* ErBi₂O₄I (P4/mmm, no. 123), at 300 K: ML-DFT-r2SCAN lattice thermal conductivity κ_l in the absence of isotopic disorder 5.6 W/mK
* SrMnPtO₆ (P312, no. 149), at 300 K: ML-DFT-r2SCAN lattice thermal conductivity κ_l in the absence of isotopic disorder 6.4 W/mK
* W2SeS3 (P3m1): ML-r2SCAN+rVV10 r2SCAN-BTE orientationally averaged lattice thermal conductivity at room temperature in the isotopically pure limit 103 W/mK
* RbSc2V2O7 (P21/c): ML-DFT-r2SCAN r2SCAN-BTE orientationally averaged lattice thermal conductivity at room temperature in the isotopically pure limit 3.6 W/mK
* Co5SbO8 (P21), at 300 K: ML-r2SCAN+U lattice thermal conductivity κ_l in the absence of isotopic disorder 7.7 W/mK
* C₉H₁₀ClNO (P1̄, no. 2), at 300 K: ML-DFT-r2SCAN lattice thermal conductivity κ_l in the absence of isotopic disorder 1.54 W/mK
* AgCd₂AlO₄ (I4̄2m, no. 121), at 300 K: ML-DFT-r2SCAN lattice thermal conductivity κ_l in the absence of isotopic disorder 1.31 W/mK
* MgScS4 (R3): ML-DFT-r2SCAN r2SCAN-BTE orientationally averaged lattice thermal conductivity at room temperature in the isotopically pure limit 3.8 W/mK
* Rb₂Ac₂PaS₆ (C2/m, no. 12), at 300 K: ML-r2SCAN+rVV10 lattice thermal conductivity κ_l in the absence of isotopic disorder 1.83 W/mK
* InYWO₆ (P3̄1c, no. 163), at 300 K: ML-DFT-r2SCAN lattice thermal conductivity κ_l in the absence of isotopic disorder 5.8 W/mK
* Ce₃Cu₃Sb₄ (I4̄3d, no. 220): ML-DFT-r2SCAN r2SCAN-BTE orientationally averaged lattice thermal conductivity at room temperature in the isotopically pure limit 2.72 W/mK
* magnesium germanium nitride (R3̄m, no. 166), at 300 K: ML-r2SCAN+rVV10 lattice thermal conductivity κ_l in the absence of isotopic disorder 25.0 W/mK
* Sr₂CuUS₅ (C2, no. 5), at 300 K: ML-r2SCAN+rVV10 lattice thermal conductivity κ_l in the absence of isotopic disorder 1.30 W/mK
* Y₁₆TiMo₁₅O₄₈ (P1̄, no. 2), at 300 K: ML-DFT-r2SCAN lattice thermal conductivity κ_l in the absence of isotopic disorder 5.9 W/mK
* Na₂UTeS₇ (Ama2, no. 40), at 300 K: ML-DFT-r2SCAN lattice thermal conductivity κ_l in the absence of isotopic disorder 0.47 W/mK
* Mo7Pt2W7Se32 (Cc): ML-r2SCAN+D4 r2SCAN-BTE orientationally averaged lattice thermal conductivity at room temperature in the isotopically pure limit 12.8 W/mK
* CaSmScAl2O7 (I4mm), temperature: 300: ML-DFT-r2SCAN r2SCAN-BTE orientationally averaged lattice thermal conductivity at room temperature in the isotopically pure limit 4.7 W/mK
* Ga₄Sn₂Se₅S₃ (R3̄m, no. 166): ML-r2SCAN+rVV10 r2SCAN-BTE orientationally averaged lattice thermal conductivity at room temperature in the isotopically pure limit 2.11 W/mK
* BaSr₄Au₂O₈ (I4/mmm, no. 139), at 300 K: ML-DFT-r2SCAN lattice thermal conductivity κ_l in the absence of isotopic disorder 4.0 W/mK
* Zn7Sn(O2)8 (R-3), temperature: 300: ML-DFT-r2SCAN r2SCAN-BTE orientationally averaged lattice thermal conductivity at room temperature in the isotopically pure limit 5.4 W/mK
* K₂ZnSiTe₄ (C2/c, no. 15), at 300 K: ML-r2SCAN+rVV10 lattice thermal conductivity κ_l in the absence of isotopic disorder 0.37 W/mK
* LiGaTeS (I2₁2₁2₁, no. 24): ML-r2SCAN+rVV10 r2SCAN-BTE orientationally averaged lattice thermal conductivity at room temperature in the isotopically pure limit 5.8 W/mK
* SnSiON₂ (P2₁, no. 4), at 300 K: ML-DFT-r2SCAN lattice thermal conductivity κ_l in the absence of isotopic disorder 19.0 W/mK
* Ag₂CdSiTe₂S₂ (Pc, no. 7), temperature: 300: ML-DFT-r2SCAN r2SCAN-BTE orientationally averaged lattice thermal conductivity at room temperature in the isotopically pure limit 0.50 W/mK